- DyAg2In (Fm-3m), (110) surface: an ML model of the study of adsorption in HSE06 (starting from r²SCAN's structures) HSE06 ΔE_ads(O) -1.83 eV
- Fe4Co3 (R-3m): ML-r²SCAN, quasi-harmonic to first order r²SCAN orientation-averaged coefficient of linear thermal expansion at 300 K 8.9 ppm/°C
- Ni3Pd6Sb (P4/nmm): ML-r2SCAN predicted band gap 0.00 eV
- Li on top of ZnTe (110): ML-r2SCAN interface energy -3.66 J m⁻²